# Machine-learning estimates for known or invented materials (not calculations)

When amorphous Al52Ta23Sc14Ti11 oxynitride with 14% N is calculated with an ML model of a learned potential, the volumetric mass density is 4.7 g/cc.